Estimates, from a fitted model

For each compound: ML-estimated thermal expansion coefficient [10⁻⁶ K⁻¹]; ML-estimated thermal conductivity λ [W/(m K)]; ML-estimated shear modulus μ [GPa]; ML-estimated Debye θ [kelvin]
tetragonal P₉Cu₁₁ [I4/m, no. 87] | 13.6 18.0 48.5 350
K0.99O0.01 | 64.9 91 0.94 89
Cs2Gd2CO6 | 15.2 1.30 26.9 260
BiHf₂KO₆ | 6.7 2.00 76 400
Ga₃ScLi₂O₇ | 9.3 6.3 62 560
YMn₆Ge₅.₅₂Si₀.₄₈ | 12.8 3.91 91 490
KYMo₂O₈ | 14.3 3.06 25.7 320
AlNb₆SiC₄ | 8.4 14.9 130 550